Estimates for ideal, clean interfaces

| crystal | functional | remark | result |
|---|---|---|---|
| P-62m Pt2Ge(10-10) on I4/mmm Sr4As2O(001) | ML-estimated r2SCAN+rVV10 | this method failed a lab check: work of separation | interface separation energy 1.93 J m⁻² |
| film of TaRu(101) [P4/mmm] on BaS(100) [Fm-3m] | ML-estimated r2SCAN+rVV10 | this method failed a lab check: work of separation | interface separation energy 1.56 J m⁻² |
| film of YRh2(111) [Fd-3m] on HfGe2(010) [Cmcm] | ML-estimated r2SCAN+rVV10 | - | interface separation energy 3.37 J m⁻² |
| film of Ir(100) [Fm-3m] on Ti5Al2C3(0001) [R-3m] | ML-estimated r2SCAN+rVV10 | - | interface separation energy 6.84 J m⁻² |
| CuPd(110) on La2O3(0001) (A-type sesquioxide structure) | ML-estimated r2SCAN+rVV10 | this method failed a lab check: a work of adhesion's change between two substrates | work of interfacial separation per unit area 1.1 J m⁻² |
| Nb2C(01−11) (anti-CdI2 type) covered by Pb(111) | ML-estimated r2SCAN+rVV10 | this method has passed no lab check, and failed one on pairs that react | work of interfacial separation per unit area 1.9 J m⁻² |
| film of MgF2(100) [P4_2/mnm] on LiTaO3(11-20) [R3c] | ML-estimated r2SCAN+rVV10 | - | interface separation energy 2.08 J m⁻² |
| film of Pt2Si3(0001) [P6_3/mmc] on MgAl2C2(10-11) [P-3m1] | ML-estimated r2SCAN+rVV10 | this method failed a lab check: work of separation | interface separation energy 2.09 J m⁻² |
| film of Ra(100) [Im-3m] on ZrRh3(100) [Pm-3m] | ML-estimated r2SCAN+rVV10 | - | interface separation energy 2.34 J m⁻² |
| film of SrF2(111) [Fm-3m] on SrCN2(01-12) [R-3m] | ML-estimated r2SCAN+rVV10 | - | interface separation energy 0.55 J m⁻² |
| film of InBi(102) [P4/nmm] on CoF2(101) [P4_2/mnm] | ML-estimated r2SCAN+rVV10 | this method failed a lab check: work of separation | interface separation energy 0.51 J m⁻² |
| Pm-3m MgAu(100) on I41/amd TbVO4(110) | ML-estimated r2SCAN+rVV10 | this method failed a lab check: work of separation | interface separation energy 1.43 J m⁻² |